These notes report only estimates from a machine-learned model of what the named methods would give, not calculations or measurements. Some random noise has been added.

The surrogate r²SCAN+rVV10 value of the relaxed adhesion energy (work per area to split the interface, minimized over which surface keeps the impurity) for an overlayer of Ru(0001) on B-terminated ZrB2(0001) (aluminium diboride type) with 0.15 ML of B at the buried interface (remark: this method has passed no lab check, and failed one on pairs that react) is 4.9 J m-2.
The predicted impurity-modified work of separation for an interface holding H at an areal density of 7.8 nm^-2 between TiN(001) and SiO2(0001) (quartz structure) (remark: not checked against measurements), using surrogate r2SCAN, is about 0.1 J m-2.
With surrogate r²SCAN+rVV10, the relaxed work of separation (cost per unit area of detaching the film, with the impurity on the more favourable face) for Rh(001) on BaWO4(001) (scheelite type) with 1.4e15 atoms/cm² of C where the two meet (remark: this method failed a lab check: a work of adhesion's change between two substrates) is 0.22 J m-2.
In surrogate r²SCAN+rVV10, the relaxed work of separation associated with Mo(110)/TaN-terminated Ta2N(10-11) (ε-Fe2N type) with 6.3e14 Cl atoms per square centimetre between film and substrate (remark: this method has passed no lab check, and failed one on pairs that react) is 0.9 J m-2.
Note on Pt(111) on Ta3N5(110) (pseudobrookite type) with B at 12.5 atoms per nm² where the two meet (remark: not checked against measurements): relaxed work of separation with surrogate r2SCAN is 1.74 J m-2.
The surrogate r2SCAN result for the relaxed work of separation of a layer of Na(110) on a substrate of ZrO2(111) (baddeleyite structure) with N at an areal density of 12.1 nm^-2 sandwiched between them (remark: not checked against measurements) is about 0.62 J m-2.
For reference, the surrogate r2SCAN relaxed work of separation (impurity left on the energetically preferred surface) for the NiAl(110)-on-Ta2C(01-11) (anti-CdI2 type) interface carrying F at a dose of 1.4e15 cm^-2 (remark: not checked against measurements) is 0.5 J m-2.
Our surrogate r2SCAN estimate of the interfacial work of separation (both surfaces relaxed, impurity retained by the one that binds it more strongly) for W(110) in contact with NbN(110) (rock salt type) across an interface containing O at a coverage of 0.67 ML (remark: not checked against measurements) is 0.65 J m-2.
The surrogate r2SCAN data give the relaxed adhesion energy (work per area to split the interface, minimized over which surface keeps the impurity) for a film of Au(111) on Ni2Si(210) (Co2Si type) with Cl at a dose of 3.2e14 cm^-2 at the interface (remark: not checked against measurements) as 1.1 J m-2.
The surrogate r²SCAN+rVV10 value of the interfacial work of separation (both surfaces relaxed, impurity retained by the one that binds it more strongly) for the Ru(0001)/TiO2(110) (rutile structure) stack with Al at a coverage of 0.17 ML between the layers (remark: this method failed a lab check: a work of adhesion's change between two substrates) is 1.8 J m-2.
If surrogate r²SCAN+rVV10 is used for a film of Cu(111) on NiGe(111) (MnP type) with 12.3 B atoms per square nanometre at the interface (remark: this method has passed no lab check, and failed one on pairs that react), the resulting impurity-modified work of separation is about 2.20 J m-2.
The relaxed work of separation for NiAl(110) in contact with WSi-terminated W5Si3(110) (W5Si3 type) across an interface containing B at an areal density of 6.0 nm^-2 (remark: this method has passed no lab check, and failed one on pairs that react), according to surrogate r²SCAN+rVV10, is 3.74 J m-2.
